Ca2In/ZnS (110) Schottky junction by ML-r2SCAN → specific interfacial energy -2.12 J/m²
PdTe/AlN (000-1) Schottky junction by ML-r2SCAN → specific interfacial energy 1.89 J/m²
ZrGe2/c-BN (110) Schottky junction by ML-r2SCAN → specific interfacial energy 2.77 J/m²
VNi2Ga/Si (111) Schottky junction by ML-r2SCAN → specific interfacial energy -0.16 J/m²
BeAu on ZnTe(110) by ML-r2SCAN → specific interfacial energy 0.84 J/m²
RuO2 on InAlAs2(001) by ML-r2SCAN → specific interfacial energy -3.39 J/m²
FeGe/Si (100) Schottky junction by ML-r2SCAN → specific interfacial energy 1.55 J/m²
ScNi2Ga/O-terminated diamond (111) Schottky junction by ML-r2SCAN → specific interfacial energy -5.32 J/m²
Yb3Ge5/Si (110) Schottky junction by ML-r2SCAN → specific interfacial energy 0.60 J/m²
Ag3In/Ge (110) Schottky junction by ML-r2SCAN → specific interfacial energy 0.70 J/m²
Ni2Ga3 on InGaAs2(110) by ML-r2SCAN → specific interfacial energy 1.04 J/m²
CrB/ZnS (001) Schottky junction by ML-r2SCAN → specific interfacial energy 2.31 J/m²
Zr5Ge3/CdZnTe2 (001) Schottky junction by ML-r2SCAN → specific interfacial energy 0.28 J/m²
NbCrN on O-terminated diamond(110) by ML-r2SCAN → specific interfacial energy -4.06 J/m²
VSn2/6H-SiC (0001) Schottky junction by ML-r2SCAN → specific interfacial energy 1.60 J/m²
PtSi/GaN (0001) Schottky junction by ML-r2SCAN → specific interfacial energy 1.01 J/m²